Machine-learning estimates, not calculations

With ML-predicted r²SCAN+rVV10, we obtain for hexagonal GaN(10-10) grown on orthorhombic Sr2Ge(001) an interface separation energy of 1.4 J/m2.
With ML-predicted r²SCAN+rVV10, we obtain for orthorhombic Co2Si(001) grown on cubic LaPb3(100) an interface separation energy of 2.3 J/m2.
Calculations on tetragonal TaAs(101) grown on tetragonal CoPt(100) with ML-predicted r²SCAN+rVV10 yield an interface separation energy of 4.2 J/m2.
Calculations on R-3 ZnTiO3(10-14) on R-3m B6As(10-11) with ML-predicted r²SCAN+rVV10 yield an interface separation energy of 2.2 J/m2.
Calculations on cubic Al(111) grown on cubic Fe(111) with ML-predicted r²SCAN+rVV10 yield an interface separation energy of 4.4 J/m2.
With ML-predicted r²SCAN+rVV10, we obtain for cubic Ge(110) grown on orthorhombic SrZrO3(001) an interface separation energy of 1.3 J/m2.
With ML-predicted r²SCAN+rVV10, we obtain for trigonal NiTe2(0001) grown on rhombohedral La2GeI2(0001) (remark: this method failed a lab check: work of separation) an interface separation energy of 0.2 J/m2.
With ML-predicted r²SCAN+rVV10, we obtain for the Ti(0001)/rutile-structured TiO2(101) interface (remark: this method failed a lab check: a work of adhesion's change between two substrates) a work of interfacial separation per unit area of 3.5 J/m2.
Calculations on cubic RhSi(110) grown on tetragonal AlInAs2(100) [zincblende (110)] with ML-predicted r²SCAN+rVV10 (remark: this method failed a lab check: work of separation) yield an interface separation energy of 1.4 J/m2.
Calculations on cubic V(100) grown on hexagonal MoP(10-10) with ML-predicted r²SCAN+rVV10 yield an interface separation energy of 4.3 J/m2.
Calculations on cubic Co(110) grown on tetragonal ZnSiAs2(110) with ML-predicted r²SCAN+rVV10 (remark: this method failed a lab check: work of separation) yield an interface separation energy of 2.5 J/m2.
Calculations on cubic NbC(100) grown on GaSe(0001) [P-6m2] with ML-predicted r²SCAN+rVV10 (remark: this method failed a lab check: work of separation) yield an interface separation energy of 0.6 J/m2.
With ML-predicted r²SCAN+rVV10, we obtain for tetragonal In(110) grown on hexagonal InGaO3(0001) (remark: this method failed a lab check: work of separation) an interface separation energy of 1.1 J/m2.
Calculations on tetragonal Ba2SnO4(001) grown on hexagonal BN(0001) with ML-predicted r²SCAN+rVV10 yield an interface separation energy of 0.4 J/m2.
With ML-predicted r²SCAN+rVV10, we obtain for F-43m GaN(110) on Fm-3m KCl(110) an interface separation energy of 0.7 J/m2.
Calculations on rhombohedral CrGeTe3(0001) grown on cubic ZnAl2S4(111) with ML-predicted r²SCAN+rVV10 yield an interface separation energy of 0.6 J/m2.